Surrogate-model predictions

- cubic Co<sub>2</sub>FeSi(110)/monoclinic SrNb<sub>2</sub>O<sub>6</sub>(010) interface: ML-estimated r2SCAN+rVV10 (remark: this method failed a lab check: work of separation) work of separation per unit area 1.47 J/m^2
- hexagonal MnTe(0001)/tetragonal LaOF(101) interface: ML-estimated r2SCAN+rVV10 work of separation per unit area 0.51 J/m^2
- P-3m1 Sb2Te(0001) on P63/mmc Be(10-10): ML-estimated r2SCAN+rVV10 work of separation per unit area 0.94 J/m^2
- cubic RbCl(110)/trigonal BiPO<sub>4</sub>(10-10) interface: ML-estimated r2SCAN+rVV10 work of separation per unit area 0.62 J/m^2
- cubic Ir(100)/cubic ZnAl<sub>2</sub>S<sub>4</sub>(100) interface: ML-estimated r2SCAN+rVV10 (remark: this method failed a lab check: work of separation) work of separation per unit area 2.59 J/m^2
- tetragonal Nb<sub>5</sub>Se<sub>4</sub>(100)/cubic YNi<sub>2</sub>(110) interface: ML-estimated r2SCAN+rVV10 work of separation per unit area 1.79 J/m^2
- Pm-3m YAg(110) on Pm-3n Nb3Pt(100): ML-estimated r2SCAN+rVV10 work of separation per unit area 3.52 J/m^2
- orthorhombic V<sub>3</sub>B<sub>4</sub>(112)/cubic LaBi(100) interface: ML-estimated r2SCAN+rVV10 work of separation per unit area 1.73 J/m^2
- orthorhombic YGe<sub>3</sub>(010)/cubic YB<sub>6</sub>(110) interface: ML-estimated r2SCAN+rVV10 work of separation per unit area 2.93 J/m^2
- P63/mcm Zr5Al3C(10-10) on I4/mmm Sr3Ti2O7(001): ML-estimated r2SCAN+rVV10 (remark: this method failed a lab check: work of separation) work of separation per unit area 1.34 J/m^2
- cubic YP(100)/orthorhombic TiGe<sub>2</sub>(111) interface: ML-estimated r2SCAN+rVV10 work of separation per unit area 0.98 J/m^2
- Fm-3m Cu(111) on Pm-3m SmRh(111): ML-estimated r2SCAN+rVV10 work of separation per unit area 3.09 J/m^2